ML estimates for materials that may not exist (not calculations):

1. GeTe (Pnma, No. 62), Ge diffusion via vacancies, ion charge: 2, path: the easiest: ML-HSE06 on a learned potential's paths diffusion barrier 0.9 eV
2. C₁₂H₈Br₂N₂O₂Os (Pc, No. 7): ML-r²SCAN+rVV10 me* 6 m_e
3. ZnScRhO₄ (P4₁22, No. 91): ML-DD-r²SCANH with spin-orbit coupling estimated bandgap 3.7 eV
4. C₇H₇IO₂ (P2₁, No. 4), Sb replacing O: ML-r²SCAN+rVV10 with HSE06 band edges (remark: further charges may be stable) (0/+) thermodynamic transition level above the valence band edge 1.1 eV
5. Cs₂MnCl₅ (I4mm, No. 107): ML-r²SCAN+U+rVV10 estimated bandgap 0.9 eV
6. Y₂O₃ (Ia-3, No. 206), N replacing O: ML-HSE (remark: further charges may be stable) (−/0) thermodynamic transition level above the valence band edge 2.4 eV
7. Na2Ti3WN6 (C2/m), (131) surface: ML-GGA-PBEsol workfunction 2.9 eV
8. Au (100) on top of Cu₂ZnSnS₄ (100): ML-r²SCAN+rVV10 with HSE06 band edges (remark: this method failed a lab check) electron barrier height 0.6 eV